# Surrogate-model predictions for materials that may not exist

ML-r2SCAN+rVV10 gives La4N2Se3 (space group C2/m) a theoretical minimum κ_L of 0.533 W/m·K.

ML-r2SCAN gives Mn2TiPd4Sb4 (space group I-42m) (remark: probably metallic, and in good metals electrons carry most of the heat) a theoretical minimum κ_L of 0.607 W/m·K.

ML-r2SCAN gives ScTiNi (space group Pnma) (remark: probably metallic, and in good metals electrons carry most of the heat) a theoretical minimum κ_L of 0.98 W/m·K.

ML-r2SCAN gives Y4NiRh2 (space group R-3m) (remark: probably metallic, and in good metals electrons carry most of the heat) a theoretical minimum κ_L of 0.626 W/m·K.

ML-r2SCAN predicts that ScAuGaGe₂ (space group I-4m2, #119) (remark: probably metallic, and in good metals electrons carry most of the heat) has a theoretical minimum κ_L of 0.556 W/m·K.

ML-r2SCAN predicts that YNi₂GeAs (space group P4/nmm, #129) (remark: probably metallic, and in good metals electrons carry most of the heat) has a theoretical minimum κ_L of 0.95 W/m·K.

ML-r2SCAN gives Be₃In₈Fe₂S₃ (space group Immm, #71) (remark: probably metallic, and in good metals electrons carry most of the heat) a theoretical minimum κ_L of 0.647 W/m·K.

ML-r2SCAN gives LaAuS₅ (space group Ibam, #72) a theoretical minimum κ_L of 0.410 W/m·K.

ML-r2SCAN predicts that Zr6In10Ag9Pt6 (space group P21/m) (remark: probably metallic, and in good metals electrons carry most of the heat) has a theoretical minimum κ_L of 0.606 W/m·K.

ML-r2SCAN+rVV10 predicts that P₁₂H₂₄Br₂CaN₆O₇ (space group C2, #5) has a theoretical minimum κ_L of 0.759 W/m·K.

ML-r2SCAN predicts that Zn3Si16Ni8Pd (space group I-4m2) (remark: probably metallic, and in good metals electrons carry most of the heat) has a theoretical minimum κ_L of 1.28 W/m·K.

ML-r2SCAN gives Y₃Zn₁₀GaAu₁₀ (space group P-31m, #162) (remark: probably metallic, and in good metals electrons carry most of the heat) a theoretical minimum κ_L of 0.525 W/m·K.